the interface between Cr3Os and HfO2 was studied in ML-DFT (r2SCAN) (remark: a learned potential made the glass; this method failed a lab check), where its effective work function equals 4.03 eV.
Within ML-r2SCAN+U, an Ag2NiF8(001) slab (P2_1/c, monoclinic) (from the bulk band edges) is found to have an ionization potential of 9.62 eV.
Co (0001) in contact with rock salt-structured VC (110) was studied in ML-r2SCAN+rVV10 (remark: this method failed a lab check), where its work of separation equals 4.72 J/m².
Within ML-DFT (r2SCAN), the interface between crystalline Ru3Ir and Al2O3, interfacial oxygen 2 nm⁻² (remark: a learned potential made the glass) is found to have a unrelaxed work of separation of 1.39 J/m².